The numbers that follow are not calculations or measurements: all are machine-learned estimates of what the specified method would give. Some random noise has been added.

With estimated HSE06, the neutral-pair binding energy (positive when the pair is more stable than its separate neutral parts) for the nearest-neighbour pair of interstitial Pd and substitutional Li on the Zn site in ZnO (P63mc) is about 3.14 eV.
In the case of an extra Cr atom between lattice sites directly beside a single vanadium interstitial in zircon, ZrSiO4, the pair binding strength (energy by which the neutral pair lies below its separate neutral constituents) from estimated HSE06 is 0.86 eV.
Turning to an extra Li atom between lattice sites in the first coordination shell of the Cu_Zn substitutional defect in ZnSe, the estimated HSE06 binding energy (separated minus paired, all defects neutral) amounts to 2.57 eV.
In the estimated HSE06 description of a single Ru interstitial in the first coordination shell of interstitial Mn in bixbyite Sc2O3, the complex binding energy (sum of the two neutral formation energies minus that of the neutral pair) is about -0.1 eV.
The estimated HSE06 number for the neutral binding energy (referenced to the two isolated neutral defects, positive if pairing is favoured) of the 1NN complex of substitutional Si on the S site with a single Sr atom replacing Mo in MoS2 (P63/mmc) is 1.1 eV.
Estimated HSE06 predicts the pairing energy (isolated neutral defects minus neutral pair, positive if bound) for N substituting for As with B occupying one Ga site as its nearest neighbour in GaAs (F-43m) to be -0.53 eV.
The predicted pair binding strength (energy by which the neutral pair lies below its separate neutral constituents) for a defect pair in monoclinic ZrO2 with the Te_O substitutional defect next to one vanadium atom in an interstitial position, using estimated HSE06, is 0.0 eV.
At the estimated HSE06 level, the defect binding energy (pair and separate parts all uncharged, positive means bound) for the Bi-on-Al substitution next to an extra H atom between lattice sites in zinc-blende AlAs is about 0.65 eV.
For a complex of W at a site normally held by Al and a single N atom replacing As at nearest-neighbour separation in zinc-blende AlAs, the defect-pair binding energy (all species neutral, positive for attraction) expected from estimated HSE06 is 0.6 eV.
Entry for the V_O defect directly beside vanadium at an interstitial site in SiO2 (P3221): estimated HSE06 association energy (energy released on pairing, with all species neutral) = 2.8 eV.
For the neutral complex binding energy of the nearest-neighbour pair of an interstitial Au atom and the Si-on-F substitution in CaF2, estimated HSE06 yields 2.4 eV.
Density functional theory with estimated HSE06 puts the neutral-pair binding energy for one Au atom in place of a host Mo atom as a nearest neighbour of the Pt interstitial in bulk 2H-MoS2 at 1.7 eV.
Checked the estimated HSE06 association energy (energy released on pairing, with all species neutral) for one Mg atom in place of a host Si atom immediately neighbouring an extra Ni atom between lattice sites in hafnon, HfSiO4 and got about 6.87 eV.
For the pair stabilization energy (energy saved by combining two neutral defects into a neutral complex) of the first-neighbour pair formed by the Ag_i defect and one Cr atom in place of a host Ga atom in crystalline InGaZnO4, with Ga and Zn ordered in rows, estimated HSE06 yields 0.1 eV.
